Machine-learning estimates, not calculations

Task: estimate the ML-estimated r²SCAN+rVV10 result for CuI(110) [F-43m] covered by SrGa$_4$(112) [I4/mmm] (remark: this method failed a lab check: work of separation).
Answer: separation work 0.77 J/m2

Q: What does ML-estimated r²SCAN+rVV10 give for GaP(110) [F-43m] covered by Nb$_3$S$_4$(10-10) [P6$_3$/m] (remark: this method failed a lab check: work of separation)?
A: The separation work is 1.27 J/m2.

Task: estimate the ML-estimated r²SCAN+rVV10 result for Fm-3m LuS(100) on P-3m1 La2O3(01-11) (remark: this method failed a lab check: work of separation).
Answer: separation work 1.19 J/m2

Task: estimate the ML-estimated r²SCAN+rVV10 result for a Ga(010)/PdSi(111) (MnP type) stack (remark: this method has passed no lab check, and failed one on pairs that react).
Answer: ideal work of separation (W$_{sep}$) 2.01 J/m2

Q: What does ML-estimated r²SCAN+rVV10 give for Fm-3m ThN(111) on Fd-3m C(110) (remark: this method failed a lab check: work of separation)?
A: The separation work is 4.85 J/m2.

Task: estimate the ML-estimated r²SCAN+rVV10 result for Rh$_2$O$_3$(100) [Pbcn] covered by InP(110) [F-43m].
Answer: separation work 1.54 J/m2

Q: What does ML-estimated r²SCAN+rVV10 give for Fm-3m LaSb(100) on P-3m1 Tm2O2S(0001) (remark: this method failed a lab check: work of separation)?
A: The separation work is 0.88 J/m2.

Q: What does ML-estimated r²SCAN+rVV10 give for a Cu(111)/NaCl(110) (rock salt type) stack (remark: this method failed a lab check: a work of adhesion's change between two substrates)?
A: The ideal work of separation (W$_{sep}$) is 0.56 J/m2.

Task: estimate the ML-estimated r²SCAN+rVV10 result for Im-3m Ir3Ge7(110) on I-42d CuAlTe2(110) (remark: this method failed a lab check: work of separation).
Answer: separation work 1.54 J/m2

Q: What does ML-estimated r²SCAN+rVV10 give for Co(100) [Fm-3m] covered by MgAg(100) [Pm-3m]?
A: The separation work is 2.52 J/m2.

Q: What does ML-estimated r²SCAN+rVV10 give for P63/mmc Zr(10-11) on Cccm SrGa2Te4(110) (remark: this method failed a lab check: work of separation)?
A: The separation work is 2.48 J/m2.

Q: What does ML-estimated r²SCAN+rVV10 give for LaRu$_2$(111) [Fd-3m] covered by TbHg(111) [Pm-3m]?
A: The separation work is 3.36 J/m2.

Q: What does ML-estimated r²SCAN+rVV10 give for P6/mmm ZrB2(0001) on P63/mmc Zr(10-10)?
A: The separation work is 7.76 J/m2.

Task: estimate the ML-estimated r²SCAN+rVV10 result for Bi$_4$Se$_3$(0001) [R-3m] covered by TaSb$_2$(20-1) [C2/m].
Answer: separation work 0.53 J/m2

Q: What does ML-estimated r²SCAN+rVV10 give for VIr$_3$(110) [Pm-3m] covered by Ca(110) [Fm-3m]?
A: The separation work is 3.58 J/m2.

Task: estimate the ML-estimated r²SCAN+rVV10 result for LaLuO$_3$(100) [Pnma] covered by Pt(100) [Fm-3m] (remark: this method failed a lab check: work of separation).
Answer: separation work 1.91 J/m2

Q: What does ML-estimated r²SCAN+rVV10 give for Co(100) [Fm-3m] covered by HfSiS(001) [P4/nmm]?
A: The separation work is 2.23 J/m2.

Q: What does ML-estimated r²SCAN+rVV10 give for SrO(100) [Fm-3m] covered by RuAl$_2$(101) [Fddd]?
A: The separation work is 0.99 J/m2.

Q: What does ML-estimated r²SCAN+rVV10 give for PtSb(10-10) [P6$_3$/mmc] covered by LaGa$_2$(0001) [P6/mmm]?
A: The separation work is 2.33 J/m2.

Task: estimate the ML-estimated r²SCAN+rVV10 result for P43212 Cu2S(100) on Fd-3m Ge(110).
Answer: separation work 0.91 J/m2

Q: What does ML-estimated r²SCAN+rVV10 give for I-42d CuInSe2(110) on I-42d MgSiAs2(001)?
A: The separation work is 0.83 J/m2.

Q: What does ML-estimated r²SCAN+rVV10 give for NiTe$_2$(0001) [P-3m1] covered by TaRu(101) [P4/mmm]?
A: The separation work is 2.3 J/m2.

Task: estimate the ML-estimated r²SCAN+rVV10 result for BaPdS$_2$(010) [Cmcm] covered by Pt$_2$Ge$_3$(001) [Pnma] (remark: this method failed a lab check: work of separation).
Answer: separation work 1.19 J/m2

Task: estimate the ML-estimated r²SCAN+rVV10 result for Rb$_2$TeCl$_6$(100) [Fm-3m] covered by HfZrO$_4$(001) [P2$_1$] [ferroelectric hafnia (100)].
Answer: separation work 0.36 J/m2

Task: estimate the ML-estimated r²SCAN+rVV10 result for an Ir(001)/MgF$_2$(100) (rutile type) stack (remark: this method failed a lab check: a work of adhesion's change between two substrates).
Answer: ideal work of separation (W$_{sep}$) 0.53 J/m2

Q: What does ML-estimated r²SCAN+rVV10 give for Nb$_2$AlC(0001) [P6$_3$/mmc] covered by MoSi$_2$(001) [I4/mmm]?
A: The separation work is 4.91 J/m2.

Task: estimate the ML-estimated r²SCAN+rVV10 result for Fm-3m ZrB12(100) on I-42d ZnGeP2(100) (remark: this method failed a lab check: work of separation).
Answer: separation work 1.9 J/m2

Task: estimate the ML-estimated r²SCAN+rVV10 result for ScB$_2$(10-11) [P6/mmm] covered by LiPd(10-10) [P-6m2].
Answer: separation work 2.91 J/m2

Q: What does ML-estimated r²SCAN+rVV10 give for Sr$_3$SnO(110) [Pm-3m] covered by Nb$_5$Se$_4$(110) [I4/m]?
A: The separation work is 1.03 J/m2.

Task: estimate the ML-estimated r²SCAN+rVV10 result for TiAl$_3$(001) [I4/mmm] covered by PtAl(100) [P2$_1$3].
Answer: separation work 3.06 J/m2

Q: What does ML-estimated r²SCAN+rVV10 give for Au(110) [Fm-3m] covered by ZrTe$_2$(0001) [P-3m1]?
A: The separation work is 0.93 J/m2.

Task: estimate the ML-estimated r²SCAN+rVV10 result for SiO$_2$(001) [P4$_1$2$_1$2] covered by Mo$_3$Te$_4$(10-11) [R-3] (remark: this method failed a lab check: work of separation).
Answer: separation work 0.93 J/m2